* tetragonal ZnFeIrO$_6$ (P4$_2$nm, no. 102): ML-DFT (r2SCAN) (remark: without LO-TO splitting) highest Γ-point phonon frequency 736 cm-1
* cubic NbFeRuAl (F-43m, no. 216): ML-DFT (r2SCAN) (remark: without LO-TO splitting) highest Γ-point phonon frequency 321 cm-1
* orthorhombic YSc$_2$As$_3$ (Immm, no. 71), (110) surface: ML-r²SCAN+rVV10 workfunction 4.20 eV
* tetragonal Mg$_3$WIr$_4$ (P4/mmm, no. 123), neutral Ir vacancy, μ_Ir at the Ir-rich limit: ML-DFT (r2SCAN) formation energy 1.62 eV
* CuBS$_2$(103) on a BaAl$_2$O$_4$(10-10) substrate, lattice match 2: ML-r²SCAN+rVV10 (remark: this method failed a lab check) ideal work of separation (W$_{sep}$) 1.22 J/m2
* glassy Si$_{0.59}$In$_{0.24}$Zn$_{0.17}$O$_{1.71}$: ML-DFT (r2SCAN) (remark: a learned potential made the glass) low-frequency dielectric constant 7.40
* YInO$_3$(11-20) on a KLaS$_2$(10-14) substrate, lattice match 4: ML-r²SCAN+rVV10 (remark: this method failed a lab check) ideal work of separation (W$_{sep}$) 1.00 J/m2
* glassy C-Si-H-N (32 at.% Si, 22 at.% H and 9 at.% N, balance C, ρ = 2.268 g/cm³): ML-r²SCAN+rVV10 (remark: a learned potential made the glass) ΔE$_{form}$ -0.01 eV/atom
* bilayer PtTe: ML-r²SCAN+rVV10 (remark: this method failed a lab check) work of adhesion (W$_{ad}$) 0.712 J/m2
* amorphous Sb54Al25Sr21 oxynitride with 15% N: ML-DFT (r2SCAN) (remark: a learned potential made the glass) energy of formation per atom -2.12 eV/atom
* Ac2Te2O7 (Fd-3m), interstitial Te: ML-hybrid DFT (HSE06) (remark: further charges may be stable) trap level E$_t$ − E$_v$ (+1/0) 1.27 eV
* Y4Rh3AuF24 (R-3): ML-hybrid DFT (HSE06) estimated VBM–CBM gap 2.13 eV
* Ni(111) on TeO2(101) (paratellurite structure): ML-r²SCAN+rVV10 with HSE06 band edges electron injection barrier 1.76 eV
* IrS2 (Pnma), F on S's site, in the growth that favours it most: ML-r²SCAN with HSE06 band edges (remark: further charges may be stable) formation energy with the Fermi level at midgap 0.64 eV
* a-Bi2O3-Y2O3-TeO2 (molar ratio 55:25.2:19.8): ML-r²SCAN with HSE06's shift (remark: a learned potential made the glass; this method failed a lab check) estimated optical band gap E$_g$ from the Tauc plot 3.27 eV
* Tl(10-10)/1L-MoSi$_2$N$_4$ contact: ML-r²SCAN+rVV10 with HSE06 band edges (remark: this method failed a lab check) electron injection barrier 0.08 eV
* tetragonal BaSrMn$_2$OSe$_2$F$_2$ (I4mm, no. 107): ML-hybrid DFT (HSE06) estimated VBM–CBM gap 2.84 eV
* Pm-3n V3Sb(100) on Cmcm FeAl6(001), fit 2: ML-r²SCAN+rVV10 (remark: this method failed a lab check) ideal work of separation (W$_{sep}$) 3.58 J/m2
* cubic Mn$_2$FeSi (F-43m, no. 216), silicon–manganese anti-site defect pair, charge: 0: ML-DFT (r2SCAN) formation energy of a pair of neighbouring anti-site defects 0.95 eV
* 1T-TaSe$_2$/1L-phosphorene contact: ML-r²SCAN+rVV10 with HSE06 band edges (remark: this method failed a lab check) electron injection barrier 1.11 eV
* Sr2NiAsO6 (P21/m): ML-r²SCAN+U enthalpy of formation -2.12 eV/atom
* cubic CaMg (Pm-3m, no. 221), (221) surface: ML-DFT (r2SCAN) surface energy γ 0.68 J/m2
* triclinic La$_3$GaVS$_7$ (P-1, no. 2): ML-DFT (r2SCAN) effective mass of holes 8.2 m0
* rhombohedral ordered In$_{0.5}$Al$_{0.5}$F$_3$ (R-3, no. 148): ML-DFT (r2SCAN) effective mass of holes 8.6 m0